ML estimates for known or invented materials (not first-principles results):

Compound	Symmetry	System	Theory	Remark	Result
amorphous Si55Mg25La20 oxide	-	-	an ML model of a learned potential	-	volumetric mass density 3.43 g/cm3
Ti(0001) coating on CaF2(111)	-	-	ML-r²SCAN+rVV10 with HSE06 band edges	-	n-SBH 2.44 eV
Fe3Zn(111)	No. 225	-	ML-DFT-r2SCAN	-	work function Φ 4.12 eV
SrPbAl4O2(GaO3)4	No. 148	-	ML-DFT-r2SCAN	-	shear modulus G 38.1 GPa
Al15TcAgP2Rh3	No. 225	-	ML-DFT-r2SCAN	-	bulk modulus 123 GPa
CdAl2O4(100)	No. 227	from the bulk band edges	ML-DFT-HSE06	-	ionization potential (IP) 6.87 eV
Ba3S2P4	No. 15	-	ML-r²SCAN+rVV10	-	bulk modulus 42.5 GPa
K2GeO2(OH)2	No. 46	-	ML-DFT-HSE06	-	estimated energy band gap 5.55 eV
Si0.73Sc0.25Ti0.02O1.88 glass	-	-	an ML model of a learned potential	-	volumetric mass density 2.47 g/cm3
Co in Pt at 600 K	-	-	ML-DFT-r2SCAN	-	grain boundary segregation free energy 0.05 eV
junction between In0.0625Al0.75Ga0.1875Sb and InP on GaSb(001)	-	-	ML-HSE06 with spin–orbit coupling	this method failed a lab check	valence-band edge of In0.0625Al0.75Ga0.1875Sb above that of InP 0.57 eV
junction between Ga0.9375In0.0625As and MgSe on ZnS0.875Se0.125(001)	-	-	ML-HSE06 with spin–orbit coupling	this method failed a lab check	valence-band edge of In0.0625Ga0.9375As above that of MgSe 1.82 eV
LiClSe2	No. 194	-	ML-DFT-r2SCAN	-	estimated energy band gap 0.82 eV
amorphous Zr0.9Mg0.1O1.9 on monolayer MoSe2	-	-	ML-r²SCAN with hybrid band edges	a learned potential made the glass; this method failed a lab check	electron tunneling barrier 1.64 eV
Cr3Te4 homobilayer	-	-	ML-r²SCAN+rVV10	this method failed a lab check	work of separation W_sep 0.390 J/m^2
Si5O4N4	No. 26	N-on-O antisite defect (N(O)), in the growth that favours it most	ML-r²SCAN with HSE06 band edges	further charges may be stable	formation energy (EF = Eg/2) 1.12 eV
junction between In0.6875Al0.3125As0.25P0.75 and Ga0.25In0.75As on Al0.5625Ga0.4375Sb(001)	-	-	ML-HSE06 with spin–orbit coupling	this method failed a lab check	valence-band edge of In0.6875Al0.3125As0.25P0.75 above that of In0.75Ga0.25As -0.27 eV
Zr	No. 194	Al at infinite dilution	ML-DFT-r2SCAN	-	dissolution energy from the elemental solute -0.83 eV
amorphous Si83K17 oxide	-	-	ML-r²SCAN+rVV10	a learned potential made the glass	formation energy E_f -2.92 eV per atom
Sr8In2Sn	No. 12	-	ML-DFT-r2SCAN	-	E_form -0.41 eV per atom
amorphous Al49As31Mg20 oxide	-	-	an ML model of a learned potential	-	volumetric mass density 3.25 g/cm3
Mg3Zn24In8Au4	No. 194	-	ML-DFT-r2SCAN	-	E_form -0.07 eV per atom
Sb3CuZn3(20-1)	No. 12	-	ML-DFT-r2SCAN	-	r²SCAN ΔE_ads(H) 0.25 eV
Ti0.62Ta0.38O2.19 glass	-	-	ML-DFT-r2SCAN	a learned potential made the glass	DC dielectric constant 25.4